Surrogate-model predictions

zircon, ZrSiO4, Ca on Zr's site next to interstitial N / estimated HSE06 / binding energy associated with Ca_Zr(-2) + N_i(+1) → Ca_Zr–N_i(-1) 1.45 eV
4H-SiC, Ag_C substitutional defect and the Ag-on-Si substitution side by side / ML-HSE06 / charge-conserving binding energy for Ag_C(-1) + Ag_Si(-1) → Ag_C–Ag_Si(-2) 2.05 eV
zinc-blende GaAs, Nb substituting for Ga paired with an extra Fe atom between lattice sites at nearest-neighbour distance / ML-predicted HSE06 / binding energy (positive if they attract) (between neutral defects) 0.36 eV
monoclinic ZrO2, C at a site normally held by Zr and Cl at a site normally held by O on neighbouring sites / surrogate HSE06 / complex binding energy, C_Zr(+2) + Cl_O(+1) → C_Zr–Cl_O(+3) 2 eV
wurtzite AlN [P63mc], complex of Nb substituting for Al and a single Ge atom replacing Al at nearest-neighbour separation / estimated HSE06 / binding energy (positive if they attract) (Ge_Al(+1) + Nb_Al(+2) → Ge_Al–Nb_Al(+3)) -1.05 eV
β-Si3N4, C on Si's site next to interstitial Na / ML-predicted HSE06 / pair binding energy (C_Si(-2) + Na_i(+1) → C_Si–Na_i(-1)) 2.83 eV
wurtzite GaN, Se_N-Fe_i pair / ML-predicted HSE06 / binding energy of the complex formed via Se_N(+1) + Fe_i(+2) → Se_N–Fe_i(+3) -1.02 eV
sinoite (Si2N2O), Ga occupying one Si site in the first coordination shell of the Si vacancy / surrogate HSE06 / binding energy of the pair in charge state 0 1.17 eV
o-HfO2 [Pca21], vacant O site next to B substituting for Hf / surrogate HSE06 / Fermi-level-dependent binding energy at mid-gap 1.83 eV
wurtzite ZnO, Te occupying one O site as a nearest neighbour of Si occupying one Zn site / ML-HSE06 / charge-conserving binding energy for Si_Zn(+2) + Te_O(0) → Si_Zn–Te_O(+2) -0.13 eV
θ-Al2O3, Ti in place of one Al atom beside a Mo atom occupying an Al site / ML-HSE06 / binding energy (attraction positive) for Mo_Al(0) + Ti_Al(-1) → Mo_Al–Ti_Al(-1) 0.53 eV
hexagonal La2O3 [P-3m1], nearest-neighbour configuration of Y substituting for La and the Fe-on-La substitution / ML-predicted HSE06 / energy gain upon Fe_La(-3) + Y_La(0) → Fe_La–Y_La(-3) 0.17 eV